Learned estimates of DFT results (not first-principles results):

In0.6875Al0.3125As0.875P0.125/AlAs0.3125Sb0.6875 heterojunction (substrate: InP(001)); ML-HSE06 with spin–orbit coupling (remark: this method failed a lab check); valence-band edge of In0.6875Al0.3125As0.875P0.125 above that of AlAs0.3125Sb0.6875: -0.4 eV